Surrogate-model predictions

At the ML-HSE06 level, chlorine on the arsenic site paired with substitutional zinc on the gallium sublattice in zinc-blende GaAs (F-43m) shows a binding energy associated with Cl_As(+2) + Zn_Ga(-1) → Cl_As–Zn_Ga(+1) of 1.01 eV.

According to estimated HSE06, the C_i-N_i pair in beta-Ga2O3 (C2/m) (remark: shallow levels aren't counted) has a transition level above valence band (0/-1) of 3.76 eV.

At the ML-predicted HSE06 level, the Mg_Al-Sn_Al complex in θ-Al2O3 (C2/m) shows a fixed-charge binding energy for Mg_Al(-1) + Sn_Al(-1) → Mg_Al–Sn_Al(-2) of -0.3 eV.

At the estimated HSE06 level, the nearest-neighbour configuration of a single Cr interstitial and the Si-on-C substitution in 4H-SiC shows a stabilization energy of the pair in Si_C(+1) + Cr_i(+2) → Si_C–Cr_i(+3) of 0.96 eV.

According to ML-predicted HSE06, F at an interstitial site and Fe on the Hf sublattice on neighbouring sites in monoclinic HfO2 has a pair binding energy (Fe_Hf(-1) + F_i(-1) → Fe_Hf–F_i(-2)) of -0.05 eV.

At the surrogate HSE06 level, the Cr interstitial carrying total charge 0 in silicon shows a migration barrier of 1 eV.